Estimated by a model fitted to DFT

According to ML-HSE06, Cd on Ga's site next to Mg on Ga's site in zinc-blende GaAs has a defect-pair binding energy for Cd_Ga(-1) + Mg_Ga(-1) + h⁺ → Cd_Ga–Mg_Ga(-1) of -0.02 eV.